{"formula": "cubic V3Sn(110) on 4H SiC(11-20)", "xc": "ML-r²SCAN+rVV10 with HSE06 band edges", "remark": "this method failed a lab check", "electron barrier [eV]": 1.50}